Estimated by a model fitted to DFT

monoclinic HfO2 (space group P21/c), nearest-neighbor pair of substitutional potassium on the hafnium sublattice and a Ba_Hf substitution by ML-HSE06 => energy gain upon Ba_Hf(0) + K_Hf(-1) → Ba_Hf–K_Hf(-1) 2.07 eV